Machine-learning estimates for real and hypothetical materials (not first-principles results)

We ran ML-hybrid DFT (HSE06) on Si-As-Ge-Ga glass (31 at.% As, 25 at.% Ge and 5 at.% Ga, balance Si) (remark: a learned potential made the glass) and found that its estimated gap without tail states is 1.86 eV.
When Si30.2Al4.5O61.3N3.9 glass is calculated with ML-DFT (r2SCAN) (remark: a learned potential made the glass), the estimated gap with tail states is 4.53 eV.
We ran ML-r2SCAN+D3 on Se-As-Ge-Sb glass (11 at.% As, 8 at.% Ge and 6 at.% Sb, balance Se) (remark: a learned potential made the glass) and found that its estimated gap without tail states is 1.58 eV.
We ran ML-hybrid DFT (HSE06) on amorphous Al81Ta19 oxide (remark: a learned potential made the glass) and found that its estimated gap with tail states is 5.11 eV.
When Si-Mg-La-Ta-O glass (cation ratio Si:Mg:La:Ta = 47:30:15:8) is calculated with ML-DFT (r2SCAN) (remark: a learned potential made the glass), the estimated gap with tail states is 4.29 eV.
When Te-Ge-Se glass (38 at.% Ge and 12 at.% Se, balance Te) is calculated with ML-hybrid DFT (HSE06) (remark: a learned potential made the glass), the estimated gap without tail states is 1.31 eV.
We ran ML-DFT (r2SCAN) on amorphous Mg52La44As4 oxide (remark: a learned potential made the glass) and found that its estimated gap with tail states is 3.59 eV.
When Te-As-S-Sb-Ge glass (23 at.% As, 15 at.% S, 13 at.% Sb and 6 at.% Ge, balance Te) is calculated with ML-r2SCAN+D3 (remark: a learned potential made the glass), the estimated gap without tail states is 1.16 eV.
We ran ML-hybrid DFT (HSE06) on Si-Al-Sc-O glass (cation ratio Si:Al:Sc = 54:33:13) (remark: a learned potential made the glass) and found that its estimated gap with tail states is 5.64 eV.
When Se-Te-Ga-Si glass (14 at.% Te, 10 at.% Ga and 4 at.% Si, balance Se) is calculated with ML-r2SCAN+D3 (remark: a learned potential made the glass), the estimated gap without tail states is 1.26 eV.
When Te-Si-S glass (24 at.% Si and 17 at.% S, balance Te) is calculated with ML-r2SCAN+D3 (remark: a learned potential made the glass), the estimated gap without tail states is 1.36 eV.
We ran ML-hybrid DFT (HSE06) on Se-S-As glass (22 at.% S and 15 at.% As, balance Se) (remark: a learned potential made the glass) and found that its estimated gap without tail states is 2.32 eV.